# Predictions of a model fitted to DFT for materials that may not exist

When β-Ga2O3 (-201) covered by YSe is calculated with ML-r²SCAN with HSE06 band edges (remark: this method failed a lab check), the p-type barrier height is 4.47 eV.